Surrogate-model predictions

ML-estimated HSE06 gives Lu on Hf's site next to N on O's site in HfZrO4 in Pc (an ordered alloy) (remark: shallow levels aren't counted) a charge-state transition level (0/−2) under the CBM of 3.4 eV.